This document contains no calculations or measurements, only machine-learned estimates of what each named method would give. Some random noise has been added.

Estimated r2SCAN predicts the segregation energy (energy change on moving the dopant from inside the semiconductor to its most stable interface site) for a single niobium interstitial placed at the YB2-on-Si(111) interface (remark: an idealized interface) to be -0.89 eV.
Evaluating the relaxed work of separation (impurity left on the energetically preferred surface) for the interface between Sb(0001) and Mo-terminated SrMoO3(001) containing oxygen at a dose of 2.4e14 cm^-2 (remark: not checked against measurements) with estimated r2SCAN gives 0.4 J/m².
The estimated HSE06 number for the E_bind (neutral pair from neutral constituents, > 0 is attractive) of a defect pair of a Ga vacancy and a Ti substitutional on Ga (VGa–TiGa) in CuAu-I ordered InGaAs₂ (No. 115, an ordered alloy) is 0.9 eV.
Property: interstitial binding energy (relative to the existing neutral cluster and a distant neutral interstitial, positive if bound); system: the dopant-decorated vacancy As4V in Ge after capturing the zinc interstitial; estimated HSE06 value: 3.4 eV.
The entry for Re(0001) on La2SiO5(-101) with hydrogen at a coverage of 1/3 ML trapped beneath the film (remark: not checked against measurements) records the estimated r2SCAN relaxed adhesion energy (work per area to split the interface, minimized over which surface keeps the impurity) as 0.61 J/m².
Within estimated r2SCAN, the interface segregation energy (lowest-energy interface site minus semiconductor bulk site) for an interface between YSb (rock salt) and Ge(001) containing an extra niobium atom between lattice sites (remark: an idealized interface) comes to -1.98 eV.
Here the segregation energy (dopant energy at the best interface site minus that inside the semiconductor) for the Al_Si substitutional defect at the interface of PdGe on Si(001) (remark: an idealized interface) is given by estimated r2SCAN as about -1.0 eV.
System: the Hf interstitial paired with Cd at a substitutional site in silicon (Si); functional: estimated HSE06; pair binding energy for neutral pair from neutral constituents (positive means attraction): 2.35 eV.
When substitutional zinc on the Ge site placed at the Nb2AlC (MAX phase)-on-Ge(110) interface (remark: an idealized interface) is treated with estimated r2SCAN, the segregation energy is -1.02 eV.
This section concerns platinum occupying one Te site as a nearest neighbour of an added manganese atom on top of the layer in MoTe2 monolayer, whose neutral binding energy (referenced to the two isolated neutral defects, positive if pairing is favoured) in estimated HSE06 is 1.6 eV.
In estimated HSE06, the binding energy (positive if they attract) (between neutral defects) associated with the V_O-Cl_O associate in theta-Al2O3 is 1.00 eV.
For a manganese–niobium defect pair (Mn_i–Nb_Ge) in zinc-blende SiGe (ordered alloy), the binding energy of the complex (positive if bound) for neutral defects at the estimated HSE06 level of theory is 1.7 eV.
The association energy (energy released on pairing) for neutral pair from neutral constituents obtained with estimated HSE06 for the complex formed by aluminum-site silver and oxygen-site bromine in θ-alumina (C2/m, #12) is 5.22 eV.
